Approximate values from a learned model for possibly hypothetical materials

Crystal  Symmetry  System  Theory  Result
CaMgGe  P4/nmm  -  ML-r2SCAN shifted to the HSE06 gap  refractive index at 589 nm (across c) 5.3
Y24In20Se3O  R-3  -  ML-r2SCAN+rVV10  resistivity times mean free path 49 ×10⁻¹⁶ Ω m²
RaGe4O9  Pna21  300 K  ML-DFT-r2SCAN  isochoric heat capacity 2.2 MJ/(m³ K)
MgRuSi2  Immm  -  ML-DFT-r2SCAN  unscreened plasma energy of free electrons 3.2 eV
Ti2PtC  R-3m  -  ML-DFT-r2SCAN  permittivity at 633 nm (ε2) 16
Si0.09375Ge0.90625/MgSe grown on Si0.25Ge0.75(001)  -  -  ML-HSE06+SOC  estimated second layer's gap 3.2 eV
MgReF6  R-3  300 K  ML-DFT-r2SCAN  lattice thermal diffusivity 2.4 mm²/s
Hf2ZrO  P-3m1  -  ML-DFT-r2SCAN  interband ε2 (5 eV) 7.5